Output of a DFT surrogate for materials that may not exist (not simulated directly)

When monoclinic Ge3N12Sc4Si3 [C2/c] is calculated with ML-r²SCAN, averaged at 300 K, over all directions, the average hole effective mass is 1.86 mₑ.
When monoclinic C5H6HgCl3N3O2 [C2/c] is calculated with ML-r²SCAN+rVV10, the hole mass is 4.6 mₑ.
We ran ML-HSE06 with spin-orbit coupling where it matters, averaged at 300 K, over all directions on Li4Mg2GeSe2 [P21/c] and found that its avg. m_h* at the HSE06 level is 0.50 mₑ.
We ran ML-r²SCAN+rVV10, without spin-orbit coupling, averaged at 300 K, over all directions on monoclinic Ca3Ga2S5Se6Sr5 [P21/c] and found that its average hole effective mass is 1.04 mₑ.
We ran ML-r²SCAN+rVV10, without spin-orbit coupling, averaged at 300 K, over all directions on monoclinic C8H15NO6 [P21] and found that its average hole effective mass is 9.6 mₑ.
When monoclinic CMnNaO7PZn [P21] is calculated with ML-r²SCAN+U, the hole mass is 17.7 mₑ.
We ran ML-r²SCAN+rVV10 on orthorhombic MgPaSe3Tl [Cmcm] and found that its hole mass is 16.8 mₑ.
We ran ML-r²SCAN+rVV10 on trigonal Cl6InRbSn [P312] and found that its hole mass is 13.1 mₑ.
We ran ML-r²SCAN+rVV10 on triclinic C26H20Br2O4U4 [P-1] and found that its hole mass is 15.8 mₑ.
We ran ML-HSE06 with spin-orbit coupling where it matters, averaged at 300 K, over all directions on monoclinic CN2OZn2 [P21] (carriers: holes) and found that its avg. m_h* at the HSE06 level is 1.56 mₑ.
We ran ML-r2SCAN meta-GGA on rhombohedral BeO12W6 [R3] and found that its hole mass is 6.2 mₑ.
We ran ML-r²SCAN+rVV10 on ZrP2Se6 [P42/m] and found that its hole mass is 1.18 mₑ.
We ran ML-r2SCAN meta-GGA on Np3Tl2InGe3O18 [Imma] and found that its hole mass is 8.8 mₑ.
We ran ML-r²SCAN+U on tetragonal F6Na2Tc [P42/mnm] and found that its hole mass is 20.7 mₑ.
When Ce2ScCrP4O16 [P-1] is calculated with ML-r²SCAN+U, the hole mass is 41 mₑ.
We ran ML-r2SCAN meta-GGA on tetragonal niobium(V) oxynitride [I41md] and found that its hole mass is 0.94 mₑ.
We ran ML-r²SCAN+rVV10 on rhombohedral I2Mg2Te [R-3m] and found that its hole mass is 1.02 mₑ.
We ran ML-r²SCAN+rVV10 on trigonal BiCl6MgNa [P-31c] and found that its hole mass is 5.7 mₑ.
When tetragonal As5Ga12In8P10Sb5 [P-4m2] is calculated with ML-r²SCAN+rVV10, the hole mass is 0.319 mₑ.
We ran ML-r2SCAN meta-GGA on tetragonal Bi2Ga2MgS8Zn [I-4m2] and found that its hole mass is 1.12 mₑ.
When AlNbC2O6 [Pmn21] is calculated with ML-r2SCAN meta-GGA, the hole mass is 2.59 mₑ.
We ran ML-r²SCAN+U on monoclinic CuI4Ni [Pc] and found that its hole mass is 1.71 mₑ.
When monoclinic Ag2Br3H [Cc] is calculated with ML-r²SCAN+rVV10, the hole mass is 2.14 mₑ.
When trigonal Gd6H28Pb3C18Br14 [P-3m1] is calculated with ML-r²SCAN+rVV10, the hole mass is 1.87 mₑ.
We ran ML-r²SCAN+rVV10 on tetragonal AgLiLu2O4 [I-4m2] and found that its hole mass is 1.25 mₑ.
We ran ML-r²SCAN+rVV10 on monoclinic Cl5SiTl3 [P21] and found that its hole mass is 1.46 mₑ.
When monoclinic CdGePSb [Cc] is calculated with ML-r2SCAN meta-GGA, the hole mass is 0.226 mₑ.
We ran ML-r²SCAN+rVV10, without spin-orbit coupling, averaged at 300 K, over all directions on trigonal BaCa2Te3 [P-3m1] and found that its average hole effective mass is 0.59 mₑ.
When K6Si2O7 [P21/c] is calculated with ML-r²SCAN+rVV10, averaged at 300 K, the average hole effective mass is 13.7 mₑ.
When monoclinic CdFr2SSnTe3 [Cm] is calculated with ML-r²SCAN+rVV10, the hole mass is 0.89 mₑ.
When tetragonal Cd2Hg2MgTe5 [I-4m2] is calculated with ML-r²SCAN+rVV10, the hole mass is 0.61 mₑ.
When Cs2BiMoO4(PO4) [Ibca] is calculated with ML-r2SCAN meta-GGA, the hole mass is 2.70 mₑ.